Surrogate-model predictions

crystal; space group; case; method; E_bind (isolated defects minus complex) for neutral pair from neutral constituents [eV]
monoclinic hafnium(IV) oxide; P21/c, No. 14; Be–Mg complex (Be_Hf–Mg_Hf); estimated hybrid DFT (HSE06); 1.46